ML estimates for known or invented materials:

interface of Ba0.5Pb0.5ZrO3 with BaZrO3 on LaIn0.5Lu0.5O3(001) by an ML model of a dielectric-dependent hybrid+SOC (remark: this method failed a lab check) => conduction band offset of BaZrO3 with respect to Ba0.5Pb0.5ZrO3 0.13 eV
interface of β-(Al0.625Ga0.375)2O3 with β-Al0.75In0.25GaO3 on β-In0.25Ga1.75O3(010) by an ML model of a dielectric-dependent hybrid+SOC (remark: this method failed a lab check) => conduction band offset of β-Al0.75In0.25GaO3 with respect to β-Al1.25Ga0.75O3 -0.71 eV
LaGaO3/La0.5Bi0.5ScO3 on Sr0.5Pb0.5TiO3(001) by an ML model of a dielectric-dependent hybrid+SOC (remark: this method failed a lab check) => conduction band offset of La0.5Bi0.5ScO3 with respect to LaGaO3 -0.95 eV
interface of β-(In0.125Ga0.875)2O3 with β-(Al0.625Ga0.375)2O3 on β-In0.25Ga1.75O3(−201) by an ML model of a dielectric-dependent hybrid+SOC (remark: this method failed a lab check) => conduction band offset of β-Al1.25Ga0.75O3 with respect to β-In0.25Ga1.75O3 0.98 eV
interface of BaTiO3 with PbSnO3 on SrTiO3(001) by an ML model of a dielectric-dependent hybrid+SOC (remark: this method failed a lab check) => conduction band offset of PbSnO3 with respect to BaTiO3 0.24 eV
interface of LaScO3 with Ba0.5Sr0.5Sn0.25Ti0.75O3 on SrHfO3(001) by an ML model of a dielectric-dependent hybrid+SOC (remark: this method failed a lab check) => conduction band offset of Ba0.5Sr0.5Sn0.25Ti0.75O3 with respect to LaScO3 -2.55 eV
interface of Ba0.5Sr0.5HfO3 with LaScO3 on BaHf0.75Ge0.25O3(001) by an ML model of a dielectric-dependent hybrid+SOC (remark: this method failed a lab check) => conduction band offset of LaScO3 with respect to Ba0.5Sr0.5HfO3 0.54 eV
interface of LaAl0.25Y0.75O3 with KNbO3 on BaHf0.75Ti0.25O3(001) by an ML model of a dielectric-dependent hybrid+SOC (remark: this method failed a lab check) => conduction band offset of KNbO3 with respect to LaAl0.25Y0.75O3 -3.60 eV
SrTiO3/SrHf0.75Ti0.25O3 on SrSnO3(001) by an ML model of a dielectric-dependent hybrid+SOC (remark: this method failed a lab check) => conduction band offset of SrHf0.75Ti0.25O3 with respect to SrTiO3 0.93 eV
interface of β-Al0.75In0.25GaO3 with β-Al0.5In0.25Ga1.25O3 on β-Al0.5In0.25Ga1.25O3(001) by an ML model of a dielectric-dependent hybrid+SOC (remark: this method failed a lab check) => conduction band offset of β-Al0.5In0.25Ga1.25O3 with respect to β-Al0.75In0.25GaO3 -0.24 eV
interface of β-Al0.25In0.25Ga1.5O3 with β-Al0.5In0.5GaO3 on β-Al0.5Ga1.5O3(010) by an ML model of a dielectric-dependent hybrid+SOC (remark: this method failed a lab check) => conduction band offset of β-Al0.5In0.5GaO3 with respect to β-Al0.25In0.25Ga1.5O3 -0.13 eV
interface of Sr0.5Pb0.5ZrO3 with PbZrO3 on PbHf0.25Ti0.75O3(001) by an ML model of a dielectric-dependent hybrid+SOC (remark: this method failed a lab check) => conduction band offset of PbZrO3 with respect to Sr0.5Pb0.5ZrO3 -0.88 eV
interface of LaSc0.25In0.75O3 with BaZrO3 on Ba0.5Ca0.5Hf0.25Sn0.75O3(001) by an ML model of a dielectric-dependent hybrid+SOC (remark: this method failed a lab check) => conduction band offset of BaZrO3 with respect to LaSc0.25In0.75O3 -0.79 eV
interface of Ba0.5Sr0.5Zr0.25Ge0.75O3 with AgTa0.5Sb0.5O3 on SrTiO3(001) by an ML model of a dielectric-dependent hybrid+SOC (remark: this method failed a lab check) => conduction band offset of AgTa0.5Sb0.5O3 with respect to Ba0.5Sr0.5Zr0.25Ge0.75O3 -0.23 eV
interface of Ba0.5Pb0.5Zr0.5Sn0.5O3 with LaLuO3 on SrHf0.5Sn0.5O3(001) by an ML model of a dielectric-dependent hybrid+SOC (remark: this method failed a lab check) => conduction band offset of LaLuO3 with respect to Ba0.5Pb0.5Zr0.5Sn0.5O3 2.53 eV
interface of β-AlIn0.25Ga0.75O3 with β-(In0.25Ga0.75)2O3 on β-Al0.75Ga1.25O3(010) by an ML model of a dielectric-dependent hybrid+SOC (remark: this method failed a lab check) => conduction band offset of β-In0.5Ga1.5O3 with respect to β-AlIn0.25Ga0.75O3 -1.18 eV
BaTiO3/LaScO3 on Sr0.5Pb0.5Sn0.75Ti0.25O3(001) by an ML model of a dielectric-dependent hybrid+SOC (remark: this method failed a lab check) => conduction band offset of LaScO3 with respect to BaTiO3 2.78 eV
interface of β-Al0.25In0.25Ga1.5O3 with β-Al1.25In0.5Ga0.25O3 on β-Ga2O3(010) by an ML model of a dielectric-dependent hybrid+SOC (remark: this method failed a lab check) => conduction band offset of β-Al1.25In0.5Ga0.25O3 with respect to β-Al0.25In0.25Ga1.5O3 0.41 eV
interface of β-(Al0.375Ga0.625)2O3 with β-Al0.5In0.25Ga1.25O3 on β-Al0.25Ga1.75O3(010) by an ML model of a dielectric-dependent hybrid+SOC (remark: this method failed a lab check) => conduction band offset of β-Al0.5In0.25Ga1.25O3 with respect to β-Al0.75Ga1.25O3 -0.58 eV
interface of SrSnO3 with NaNb0.75Sb0.25O3 on BaSnO3(001) by an ML model of a dielectric-dependent hybrid+SOC (remark: this method failed a lab check) => conduction band offset of NaNb0.75Sb0.25O3 with respect to SrSnO3 -0.35 eV
interface of β-(Al0.25Ga0.75)2O3 with β-Al1.25In0.5Ga0.25O3 on β-Al0.75Ga1.25O3(−201) by an ML model of a dielectric-dependent hybrid+SOC (remark: this method failed a lab check) => conduction band offset of β-Al1.25In0.5Ga0.25O3 with respect to β-Al0.5Ga1.5O3 0.19 eV
interface of LaAl0.5In0.5O3 with La0.5Y0.5Sc0.75In0.25O3 on AgNbO3(001) by an ML model of a dielectric-dependent hybrid+SOC (remark: this method failed a lab check) => conduction band offset of La0.5Y0.5Sc0.75In0.25O3 with respect to LaAl0.5In0.5O3 0.25 eV
β-Al0.5Ga1.5O3/β-Al0.5In0.5GaO3 on β-Al0.25In0.25Ga1.5O3(010) by an ML model of a dielectric-dependent hybrid+SOC (remark: this method failed a lab check) => conduction band offset of β-Al0.5In0.5GaO3 with respect to β-Al0.5Ga1.5O3 -0.52 eV
interface of La0.5Bi0.5LuO3 with La0.5Y0.5LuO3 on PrScO3(001) by an ML model of a dielectric-dependent hybrid+SOC (remark: this method failed a lab check) => conduction band offset of La0.5Y0.5LuO3 with respect to La0.5Bi0.5LuO3 2.20 eV